Estimates, from a fitted model

Table. ML-estimated elastic modulus E [GPa].
Nb2Ti2C3N: 490
Ta0.7Fe0.3: 250
P2S [No. 58]: 27
Ta3TmO9: 220
Ge2SrSm2: 90
Na2Te0.95Se0.05: 28
Ba0.42Ni4Sb5.72Sn6.28 [Im-3]: 110
Al5Pd4Pt: 170
B5Si3: 300
Hf0.7Nb0.3C0.94: 480
Ta4ScN3: 350
W2CoNb5: 230
In2CI2: 29
Lu0.0268Ta0.33Fe0.3082Te0.335: 120
Ni0.92Cu0.08 [No. 225]: 220
Ti0.8Zr0.2B2: 555
Ti0.54Ta0.22Os0.0144V0.2256C: 480
TiScVHfSC5: 320
CdTaS4 [No. 88]: 50
Fe2EuSi2: 160
Zr1.37Ni2Ir1.63: 270
PbAg3: 60
Ce0.45La0.55B6: 310
CuIn: 90
RhCu: 190
ZrC0.768B0.192: 380
Fe0.89Ni0.11: 180
Sr2O3Ni: 160
Re0.15Mo0.85: 350
Pr2SiO5: 140
Na2HfS3: 67
Pt0.51Ir0.49 [No. 225]: 350